Surrogate-model predictions

ZrSiO4 (I4_1/amd), copper–fluorine complex (CuZr–FO) / ML-estimated HSE06 (remark: shallow levels aren't counted) / trap level Et − Ev (+/0): 0.47 eV
HfO2 (Pca2_1), lutetium–hafnium complex (Lu_Hf–Hf_i) / estimated HSE06 / pairing energy for Fermi level at the host's own trapped hole's level (energy cost of separating the pair): 0.69 eV
HfZrO4 (Pc), Li on Hf's site next to interstitial Cu, an ordered alloy / ML-predicted HSE06 (remark: shallow levels aren't counted) / trap level Et − Ev (+/0): 1.01 eV
zinc-blende GaAs (F-43m), Sn on Ga's site next to interstitial N / ML-predicted HSE06 / pairing energy for neutral pair from neutral constituents (energy cost of separating the pair): 1.19 eV